Estimated by a model fitted to DFT

Task: estimate the surrogate HSE06 result for the (Mn_Hf + Mg_Hf) complex in HfO2 [Pca2_1] (remark: shallow levels aren't counted).
Answer: transition level above valence band (-2/-3) 2.51 eV